Machine-learning estimates, not calculations

YH₂ (111) [Fm-3m]/Sr₃GaN₃ (0001) [P6₃/m] / ML-estimated r2SCAN+rVV10 (remark: this method failed a lab check: work of separation) / interface separation energy: 1.3 J m⁻²
AlAs (100) [F-43m]/Sr₂Nb₂O₇ (010) [Cmc2₁] / ML-estimated r2SCAN+rVV10 / interface separation energy: 1.1 J m⁻²
I4/mmm Pt2Si(101) on Cmcm HfTe5(010) / ML-estimated r2SCAN+rVV10 / interface separation energy: 0.9 J m⁻²
MoSi₂ (110) [I4/mmm]/ZrRu (100) [Pm-3m] / ML-estimated r2SCAN+rVV10 / interface separation energy: 4.6 J m⁻²